Surrogate-model predictions for materials that may not exist (not calculations)

Ce3O4I [Cmcm] by ML-r2SCAN+U shifted to the HSE06 gap → absorption threshold for vertical transitions at α = 10 μm⁻¹ 5.08 eV
La₁₆Ga₁₂Ge₂Pd₄Rh [C222, #21] by ML-r²SCAN → lowest bulk plasmon energy 12.4 eV
AlNdSrGeO₆ [P2₁/m, #11] by ML-r²SCAN → E_b (electron polaron) 140 meV
Tl₃Ce [Pm-3m, #221] by ML-r²SCAN → longitudinal speed of sound 2.70 km s⁻¹
HgCsBr₃ [I-4m2, #119] by ML-r2SCAN+rVV10 shifted to the HSE06 gap → ideal PCE at 0.5 μm absorber thickness (direct transitions only) 9.6 %
Sc₈GeAs₅ [I-4, #82] by ML-r²SCAN → ε_2 at 1.5 eV excluding the intraband (Drude) term 11.8
Sn₂PtPd₆ [Fmmm, #69] by ML-r²SCAN → lowest unscreened intraband plasma energy over electric-field directions 4.82 eV
ScYAs₂ [R-3m, #166] by ML-r²SCAN → lightness in the CIE L*a*b* color space 69.0
VMnKO₄ [P1, #1] by ML-r2SCAN+U → Poisson coefficient 0.316
TlNa2SbO4 [I-42m] by ML-r2SCAN + SOC → conduction-band spin splitting 27.9 meV
MoTi₃Zr₂YLa₈ [C2, #5] by ML-r²SCAN → mass density 6.16 g/cm³
Au₄PdGa₂ZnSr₂ [I-4m2, #119] by ML-r²SCAN → cohesion energy 3.44 eV per atom
Ta5Mn [C2/m] by ML-r²SCAN → atomisation energy per atom including spin-orbit effects 6.82 eV per atom
Li6Pd5As [C2/m] by ML-r²SCAN → 12 component of the elastic stiffness tensor in Voigt notation 58 GPa
Rb₂SnTe₂Pt [Immm, #71] by ML-r2SCAN+rVV10 and r2SCAN → h⁺ polaron eff. mass 1.39 m_0
SrO (110) (rock salt type)/Bi (0001) interface by ML-r2SCAN+rVV10 (remark: this method failed a lab check) → W_ad (capped at 2γ_metal) 0.61 J/m2
Zr2SnO2 [I4/mmm] by ML-r²SCAN → ε_2 at 0.75 eV excluding the intraband (Drude) term 17.0
CrSi on Si(001), with segregated La by ML-r2SCAN with HSE06 band edges (remark: this method failed a lab check) → hole barrier height 0.74 eV
GaSr₂Ge₃ [Pmm2, #25] by ML-r2SCAN+rVV10 → predicted band-gap energy (incl. SOC) 0.00 eV
Pt₅ZnY [P4/mmm, #123] by ML-r²SCAN → lowest bulk plasmon energy 15.4 eV
Mg₁₆Se₇SO₈ [P4/nmm, #129] by ML-r2SCAN+rVV10 → maximum phonon frequency 614 cm⁻¹
IrCo₂Sb₆ [P-31m, #162] by ML-r²SCAN → ρλ along the worst axis 25.5 ×10⁻¹⁶ Ω m²
Tl₃Y [C2/m, #12] by ML-r²SCAN → ε_2 at 3 eV excluding the intraband (Drude) term 11.5
Rh4S4Br3Cl [P-1], at 300 K by ML-r2SCAN+rVV10 → upper cut-off frequency enclosing 90% of the integrated spectral thermal conductivity κ(ω) 119 cm⁻¹